| Compound | Symmetry | System | Functional | Remark | Result |
|---|---|---|---|---|---|
| Ba$_{2}$FeB$_{6}$O$_{12}$ (0001) surface | R$\bar{3}$, rhombohedral | from the bulk band edges | ML-r²SCAN+U | - | ionization potential (IP) 3.60 eV |
| TiH$_{2}$ (101) grown on CsPbCl$_{3}$ (100) | - | - | ML-r²SCAN+rVV10 | this method failed a lab check | work of separation 0.57 J/m^2 |
| Al7PtTi16O32 | P1 | - | ML-r²SCAN+U | - | estimated band gap E$_{g}$ 0.73 eV |
| amorphous SiO$_{2}$/HfO$_{2}$ gate stack with 50% In–50% Sr oxide dipole layer | - | - | ML-DFT-r2SCAN | a learned potential made the glass; this method failed a lab check; the HfO2 is largely crystalline | ΔV$_{th}$ -0.776 V |
| Ti$_{2}$NbB$_{6}$ | P6/mmm, hexagonal | - | ML-DFT-r2SCAN | - | ΔH$_{f}$ -1.01 eV per atom |
| two-layer LiW$_{2}$O$_{2}$Br$_{6}$ | - | - | ML-r²SCAN+rVV10 | this method failed a lab check | work of separation 0.243 J/m^2 |
| TlSn2SbO8 | Cmmm | (311) surface, from the bulk band edges | ML-DFT-r2SCAN | - | ionization potential (IP) 7.65 eV |
| a-La$_{2}$O$_{3}$-Al$_{2}$O$_{3}$ (molar ratio 95:5) | - | - | ML-r²SCAN+rVV10 | a learned potential made the glass | energy of formation ΔE$_{f}$ -3.64 eV per atom |
| CsZnSbS$_{4}$ | P2/c, monoclinic | - | ML-r²SCAN+rVV10 | without LO-TO splitting | top zone-centre optical mode 410 cm-1 |
| orthorhombic gadolinium ferrite (001) surface | - | from the bulk band edges | ML-DFT-HSE06 | - | ionization potential (IP) 6.34 eV |
| Li (110) on orthorhombic perovskite-structured YAlO$_{3}$ (001) | - | - | ML-r²SCAN+rVV10 | this method failed a lab check | work of separation 1.46 J/m^2 |
| LaCr$_{3}$Fe$_{4}$O$_{12}$ | Im$\bar{3}$, cubic | - | ML-r²SCAN+U | - | elastic shear modulus 107 GPa |
| Na8Sr4CuB4O20 | P21/m | - | ML-DFT-r2SCAN | - | effective mass of a hole (m*$_{h}$) 12.2 m₀ |
| β-Al1.25Ga0.75O3/β-Al1.25In0.25Ga0.5O3 on β-AlIn0.25Ga0.75O3(−201) | - | - | an ML model of a dielectric-dependent hybrid + spin-orbit coupling | this method failed a lab check | barrier height for electrons going from β-Al$_{1.25}$Ga$_{0.75}$O$_{3}$ to β-Al$_{1.25}$In$_{0.25}$Ga$_{0.5}$O$_{3}$ -0.25 eV |
| 1L ZrS$_{2}$ on a Cu (110) electrode | - | - | ML-r²SCAN+rVV10 | - | W$_{ad}$ (unrelaxed) 1.32 J/m^2 |
| 1L GaS on a Pt (110) electrode | - | - | ML-r²SCAN+rVV10 | - | W$_{ad}$ (unrelaxed) 1.27 J/m^2 |
| YGaO$_{3}$ | R$\bar{3}$c, rhombohedral | - | ML-r²SCAN, quasi-harmonic to first order | - | average linear CTE at 300 K (r2SCAN) 9.0 ppm/°C |
| Au3W on amorphous SiO2 | - | - | ML-DFT-r2SCAN | a learned potential made the glass | W$_{sep}$ (unrelaxed) 0.11 J/m^2 |
| KBAsO$_{4}$F | Cc, monoclinic | - | ML-DFT-r2SCAN | - | ε$_{∞}$ 2.43 |
| Sr2ScNbS6 | P21/c | - | ML-DFT-r2SCAN | without LO-TO splitting | top zone-centre optical mode 407 cm-1 |
| CsRb$_{2}$Se$_{3}$P$_{2}$ | R$\bar{3}$m, rhombohedral | - | ML-r²SCAN+rVV10 | - | estimated band gap E$_{g}$ 1.75 eV |
| Ta$_{2}$N (11$\bar{2}$$\bar{1}$) contact on Mg$_{2}$GeO$_{4}$ (111) | - | - | ML-r²SCAN+rVV10 with HSE06 band edges | this method failed a lab check | Schottky barrier height for electrons 0.80 eV |
| KAgF4 | I4/mcm | - | ML-DFT-HSE06 | - | ε$_{∞}$ 2.28 |
| NiSnF$_{4}$ | P$\bar{1}$, triclinic | - | ML-r²SCAN+U | without LO-TO splitting | top zone-centre optical mode 492 cm-1 |